At the ML-RPBE level, a (1 1 2)-oriented InAg3Pt4 surface (space group #123) shows an adsorption energy of OH by RPBE of 0.66 eV.

According to ML-RPBE, a (1 0 0)-oriented RhNi2Te6 surface (space group #12) has an adsorption energy of O by RPBE of 1.76 eV.

According to ML-RPBE, a (1 1 1)-oriented Pd9In3Zr2Li2 surface (space group #99) has an adsorption energy of H by RPBE of -0.35 eV.

At the ML-RPBE level, a (11-20)-oriented Ti4Nb3B16Mo9W6 surface (space group #156) shows an adsorption energy of CO by RPBE of -1.96 eV.